Mg4FeS5 in R-3m, antisite sulfur on the iron sublattice (SFe)
functional: ML-HSE06
remark: further charges may be stable
transition level above valence band (0/-1): 1.32 eV